Properties predicted by machine learning for real and hypothetical materials (not first-principles results):

Calculations on the (110) surface of ZrTl3C [Pm-3m] with ML-r2SCAN+rVV10 yield an electron work function of 3.70 eV.

With ML-r2SCAN, we obtain for the (31-1) surface of Ti3GaC [C2/m] an electron work function of 4.07 eV.